Estimated by a model fitted to DFT

{"formula": "hexagonal GaN (0001)B/orthorhombic AlInN₂ (010) [wurtzite (10-10)] interface", "xc": "ML-r2SCAN+rVV10", "work of separation [J/m²]": 2.9}
{"formula": "hexagonal Ti₂GaC (0001)/cubic ZnTe (110) interface", "xc": "ML-r2SCAN+rVV10", "remark": "this method failed a lab check: work of separation", "work of separation [J/m²]": 2.4}